formula & symmetry & functional & remark & predicted band gap [eV] \\
\hline
rhombohedral ordered MgSe₀.₅S₀.₅ & R3m & ML-G0W0 with spin-orbit coupling & - & 4.6 \\
rhombohedral Ba₂Zr₄BeZnN₈ & R3̄ & ML-DFT-HSE06 & - & 2.0 \\
MgCdZn2Te4 & I-42m & ML-HSEsol & - & 2.2 \\
orthorhombic Sr₂Cu₃S₄ & Cmce & ML-DFT-HSE06 & - & 0.0 \\
tetragonal Ga₈Al₇PN₁₆ & I4̄2m & ML-DFT-HSE06 & - & 1.2 \\
tetragonal BiMgO₂Cl & P4mm & ML-DFT-HSE06 & - & 3.7 \\
orthorhombic TiSnSe₃ & Pnma & ML-HSE06+D3 & - & 0.6 \\
Rb2SrDy2Np2O10 & I4/mmm & ML-DFT-HSE06 & 4f levels left out & 2.7 \\
NdRuAsO & P4/nmm & ML-DFT-HSE06 & 4f levels left out & 0.0 \\
tetragonal Sr₅TaSbN₄ & P4/nmm & ML-DFT-HSE06 & - & 1.3 \\
SbLi3O3(OF)5·5H2O & P-1 & ML-DFT-HSE06 & - & 2.8 \\
orthorhombic CrBAsO & Pmc2₁ & ML-DFT-HSE06 & - & 0.0 \\
cubic KYO₂ & Fd3̄m & ML-DD-r2SCANH & - & 6.9 \\
tetragonal Nd₂PdPb & P4₂/mnm & ML-DFT-HSE06 & 4f levels left out & 0.0 \\
orthorhombic Sr₃Ti₂O₆ & Immm & ML-DFT-HSE06 & - & 0.0 \\
monoclinic PtSnO₄ & P2/c & ML-GW (G₀W₀@HSE06) & - & 2.8 \\
Ba2CdTe4 & P21/m & ML-DFT-HSE06 & - & 0.0 \\
Sr2SbPdO6 & P21/c & ML-DFT-HSE06 & - & 1.4 \\
K2Rb4Y6Zr3Se18 & P21/c & ML-DFT-HSE06 & - & 2.1 \\
monoclinic Ba₁₀Nd₂V₁₀Ni₂O₃₁ & Cm & ML-DFT-HSE06 & 4f levels left out & 1.7 \\
monoclinic CuMn₈In₁₅Br₃₂ & Cm & ML-HSEsol & - & 2.6 \\
monoclinic LiInZrSn₂Ta₂O₁₃ & P2₁ & ML-DFT-HSE06 & - & 4.9 \\
tetragonal Ga₄SnSb₂Te & I4̄ & ML-DFT-HSE06 & - & 0.7 \\
monoclinic LuScO₂I₂ & C2/m & ML-GW (G₀W₀@r2SCAN) & - & 4.4 \\